# Machine-learning estimates for known or invented materials

formula	functional	specific interfacial energy [J/m^2]
ZnO(0001)/LaS interface	ML-r2SCAN meta-GGA	-1.88
InGaAs2(001)/MoN interface	ML-r2SCAN meta-GGA	-2.17
Cd2SeTe(110)/PtSn2 interface	ML-r2SCAN meta-GGA	0.65
α-Ga2O3(0001)/TiPdGe interface	ML-r2SCAN meta-GGA	-1.75
AlGaSb2(001)/Ti3Cu4 interface	ML-r2SCAN meta-GGA	0.19
ZnO(0001)/Mg5Ga2 interface	ML-r2SCAN meta-GGA	-4.08
AlAs(001)/Hf5Sn3 interface	ML-r2SCAN meta-GGA	0.44
4H-SiC(0001)/InP3 interface	ML-r2SCAN meta-GGA	1.66
InAlP2(001)/ErPt3 interface	ML-r2SCAN meta-GGA	0.17
ZnTe(001)/W2B interface	ML-r2SCAN meta-GGA	2.17
InAs(110)/Pd3B interface	ML-r2SCAN meta-GGA	0.35
MoPt2Si3 on AlGaN2(10-10)	ML-r2SCAN meta-GGA	1.27
AlGaAs2(001)/ErS interface	ML-r2SCAN meta-GGA	0.18
AlGaN2(10-10)/NiSi interface	ML-r2SCAN meta-GGA	1.62
c-BN(001)/YB12 interface	ML-r2SCAN meta-GGA	2.67
InGaAs2(110)/HfIr3 interface	ML-r2SCAN meta-GGA	0.85
InP(100)/Fe3Si interface	ML-r2SCAN meta-GGA	1.58
ZrZn2 on Si(110), with segregated P	ML-r2SCAN meta-GGA	0.14
In2AsP(110)/Ni3Ge interface	ML-r2SCAN meta-GGA	0.90
c-BN(110)/Au5Sn interface	ML-r2SCAN meta-GGA	3.38
AlSb(001)/NiZn interface	ML-r2SCAN meta-GGA	0.72
La5Si3 on diamond(110)	ML-r2SCAN meta-GGA	3.58
ZnS(110)/YPd3 interface	ML-r2SCAN meta-GGA	0.14
ZnS(110)/ScRh interface	ML-r2SCAN meta-GGA	0.01
AlGaN2(000-1)/MgIn interface	ML-r2SCAN meta-GGA	0.86
4H-SiC(000-1)/Pt2Si interface	ML-r2SCAN meta-GGA	1.35
VSi2 on 6H-SiC(000-1)	ML-r2SCAN meta-GGA	2.57
4H-SiC(0001)/ZrIr3 interface	ML-r2SCAN meta-GGA	1.25
PtSb on diamond(111)	ML-r2SCAN meta-GGA	3.76
InAs(100)/ScZn12 interface	ML-r2SCAN meta-GGA	0.54
6H-SiC(0001)/VPt interface	ML-r2SCAN meta-GGA	1.29
3C-SiC(110)/V2C interface	ML-r2SCAN meta-GGA	2.72